Machine-learning estimates, not calculations

formula; symmetry; case; method; remark; result
zircon-type HfSiO4; -; germanium-titanium pair (Ge_Si–Ti_Hf); ML-estimated hybrid DFT (HSE06); shallow levels aren't counted; Ec − ε(3−/1−) 1.14 eV
rhombohedral AlLaO3; -; niobium-titanium pair (Nb_Al–Ti_Al); ML-predicted hybrid DFT (HSE06); shallow levels aren't counted; Ec − ε(2+/3+) 1.71 eV
beta-Ga2O3; C2/m, monoclinic; carbon-molybdenum pair (C_O–Mo_Ga); estimated hybrid DFT (HSE06); shallow levels aren't counted; Ec − ε(6+/7+) 3.46 eV
wurtzite BeO; P63mc; interstitial Cu next to interstitial K; ML-hybrid DFT (HSE06); shallow levels aren't counted; Ec − ε(2+/3+) 7.31 eV
theta-Al2O3; -; fluorine-zinc pair (F_O–Zn_Al); ML-hybrid DFT (HSE06); shallow levels aren't counted; Ec − ε(0/1+) 6.23 eV
α-quartz SiO2; P3221, trigonal; zinc-oxygen pair (Zn_Si–O_i); ML-predicted hybrid DFT (HSE06); shallow levels aren't counted; Ec − ε(2−/1−) 3.42 eV
zinc blende CdTe; F-43m, cubic; silver-potassium pair (Ag_Cd–K_Cd); ML-hybrid DFT (HSE06); shallow levels aren't counted; Ec − ε(2−/1−) 1 eV
monoclinic ZnGaInO4; P2/m, monoclinic; manganese-sodium pair (Mn_Zn–Na_Zn), atomically ordered alloy; surrogate hybrid DFT (HSE06); shallow levels aren't counted; Ec − ε(0/1+) 2.14 eV
diamond-cubic Ge; Fd-3m; C on Ge's site next to Te on Ge's site; ML-hybrid DFT (HSE06); shallow levels aren't counted; Ec − ε(0/1+) 0.25 eV
zinc-blende ZnS; F-43m; Ca on Zn's site next to Si on Zn's site; surrogate hybrid DFT (HSE06); shallow levels aren't counted; Ec − ε(0/2+) 0.94 eV
rock salt MgO; -; calcium-sulfur pair (Ca_Mg–S_O); surrogate hybrid DFT (HSE06); shallow levels aren't counted; Ec − ε(1+/2+) 5.89 eV
cubic GaP; -; tungsten-zirconium pair (W_Ga–Zr_Ga); ML-predicted hybrid DFT (HSE06); shallow levels aren't counted; Ec − ε(2+/3+) 2.09 eV
zinc blende Si0.5Ge0.5; -; indium-beryllium pair (In_Si–Be_i), atomically ordered alloy; ML-hybrid DFT (HSE06); shallow levels aren't counted; Ec − ε(1−/1+) 0.37 eV
monoclinic ZrO2; P21/c; Ge on Zr's site next to In on Zr's site; ML-estimated hybrid DFT (HSE06); shallow levels aren't counted; Ec − ε(1−/0) 4.35 eV